Surrogate-model predictions

m-HfO2, one F atom in place of a host O atom in the first coordination shell of the Li_i defect / ML-predicted HSE06 / binding energy (positive if they attract) (F_O(+1) + Li_i(+1) → F_O–Li_i(+2)): -0.19 eV